Machine-learning estimates, not calculations

diamond cubic elemental silicon [Fd-3m], Na–F complex (Na_i–F_i) by estimated HSE06 (remark: shallow levels aren't counted) -> transition level above valence band (+2/0) 0.32 eV
4H-carborundum, Co–Sb complex (Co_i–Sb_C) by ML-predicted HSE06 (remark: shallow levels aren't counted) -> transition level above valence band (+3/+2) 0.06 eV
ZB gallium monoarsenide, F–La complex (F_i–La_Ga) by surrogate HSE06 (remark: shallow levels aren't counted) -> transition level above valence band (+1/-1) 0.19 eV
monoclinic indium gallium zinc oxide [P2/m], interstitial vanadium adjacent to Si incorporated on the Ga sublattice, ordered alloy phase by ML-predicted HSE06 (remark: shallow levels aren't counted) -> transition level above valence band (+3/+2) 2.09 eV
CaF2 [Fm-3m], Si on F's site next to W on Ca's site by ML-HSE06 (remark: shallow levels aren't counted) -> transition level above valence band (+2/+1) 3.76 eV
o-hafnium(IV) oxide [Pca21], interstitial vanadium adjacent to La incorporated on the Hf sublattice by estimated HSE06 (remark: shallow levels aren't counted) -> transition level above valence band (+1/0) 3.42 eV
zinc blende indium monophosphide [F-43m], Nb–B complex (Nb_In–B_In) by ML-HSE06 (remark: shallow levels aren't counted) -> transition level above valence band (+1/0) 1 eV
Si2N2O [Cmc21], Lu on Si's site next to Y on Si's site by ML-estimated HSE06 (remark: shallow levels aren't counted) -> transition level above valence band (+1/0) 0.67 eV